Surrogate-model predictions for real and hypothetical materials (not simulated directly).

formula	symmetry	functional	volume [Å³ per atom]
Ba2Pd2Fe	Fdd2	ML-r2SCAN meta-GGA	27
NaMnCoSn	Cm	ML-r2SCAN meta-GGA	20